At the ML-r2SCAN level, WFe$_4$ (I4/m) shows a rigidity modulus of 92 GPa.

At the ML-r2SCAN level, Mg10Sn8BiSb (P4/mmm) shows a rigidity modulus of 14 GPa.